Predictions of a model fitted to DFT for known or invented materials (not first-principles results)

Task: estimate the ML-r²SCAN+U shifted to the HSE06 gap result for Ca2MgMn2O8·2H2O (space group P-1).
Answer: predicted absorption onset relative to the band gap 0.099 eV

Q: What does ML-r²SCAN+U shifted to the HSE06 gap give for MnGeF4 (space group C2/c)?
A: The predicted absorption onset relative to the band gap is 0.249 eV.